Within ML-r2SCAN+rVV10 and HSE06, Sn8H10CuN4O6S2 (P-1) is found to have a static εr of 13.3.

Within ML-r2SCAN+U and HSE06, Li4LaCu2S2O13 (P-1) is found to have a static εr of 9.6.